Formula  Space group  Method  Formation energy [eV per atom]
NdBO₃  R3̄c  ML-HSE  -3.15